Estimates for ideal, clean interfaces

* Ta5B6(010) on YH2(111): ML-r2SCAN+rVV10 work per unit area to separate the interface into two free surfaces 2.77 J m⁻²